Estimated by a model fitted to DFT

We ran ML-estimated HSE06 on a nearest-neighbor pair of Nb on the Hf site and a Li_Hf substitution in m-HfO2 (remark: shallow levels aren't counted) and found that its -2/-3 level relative to the VBM is 4.53 eV.